{"compound": "TiPdSi", "space_group": "P-6m2", "method": "ML-r2SCAN meta-GGA", "resistivity at 300 K [μΩ cm]": 64}
{"compound": "Au₃Sn₃Sr", "space_group": "Pmmn, no. 59", "method": "ML-r2SCAN meta-GGA", "resistivity at 300 K [μΩ cm]": 38.5}
{"compound": "Co₇Pt₁₅Y₂Zn₁₀", "space_group": "Ibam, no. 72", "method": "ML-r2SCAN meta-GGA", "resistivity at 300 K [μΩ cm]": 29.5}
{"compound": "BCTi₆", "space_group": "P-31c, no. 163", "method": "ML-r2SCAN meta-GGA", "resistivity at 300 K [μΩ cm]": 225}
{"compound": "B₄Rh₄Y", "space_group": "Pmmm, no. 47", "method": "ML-PBEsol + SOC", "resistivity at 300 K [μΩ cm]": 75}
{"compound": "BiCrMg₁₄", "space_group": "Amm2, no. 38", "method": "ML-DFT (PBEsol)", "resistivity at 300 K [μΩ cm]": 23.4}
{"compound": "La₂PtTe", "space_group": "P6₃/mmc, no. 194", "method": "ML-r2SCAN meta-GGA", "resistivity at 300 K [μΩ cm]": 86}
{"compound": "CSi₂ZnZr₅", "space_group": "C2/c, no. 15", "method": "ML-DFT (PBEsol)", "resistivity at 300 K [μΩ cm]": 130}
{"compound": "Zr4Rh7Ge6", "space_group": "Im-3m", "method": "ML-r2SCAN meta-GGA", "resistivity at 300 K [μΩ cm]": 77}
{"compound": "Ag₅BaIn", "space_group": "Pnma, no. 62", "method": "ML-r2SCAN meta-GGA", "resistivity at 300 K [μΩ cm]": 38.2}
{"compound": "C₂CuGe₆Ta₅", "space_group": "P-3m1, no. 164", "method": "ML-r2SCAN meta-GGA", "resistivity at 300 K [μΩ cm]": 37.7}
{"compound": "Sn3O", "space_group": "R-3c", "method": "ML-r2SCAN meta-GGA", "resistivity at 300 K [μΩ cm]": 48}
{"compound": "Bi₃Ca₇N₁₆Sb₇Ta₇", "space_group": "Cm, no. 8", "method": "ML-PBEsol + SOC", "resistivity at 300 K [μΩ cm]": 32.4}
{"compound": "AsBiSc₂", "space_group": "Aea2, no. 41", "method": "ML-PBEsol + SOC", "resistivity at 300 K [μΩ cm]": 34.1}
{"compound": "Hf₂N₄NaZr", "space_group": "R3m, no. 160", "method": "ML-r2SCAN meta-GGA", "resistivity at 300 K [μΩ cm]": 51}
{"compound": "Ga2IrB2", "space_group": "P4/mbm", "method": "ML-r2SCAN meta-GGA", "resistivity at 300 K [μΩ cm]": 28.0}